Machine-learning estimates, not calculations

a rock-salt ThSe(100)/cubic CrN(100) stack was studied in ML-r2SCAN+rVV10 (remark: this method failed a lab check: work of separation), where its work of separation equals 1.19 J m-2.

a rhombohedral LiCoO2(10-14)/rhombohedral La4Ti3O12(10-14) stack was studied in ML-r2SCAN+rVV10, where its work of separation equals 0.97 J m-2.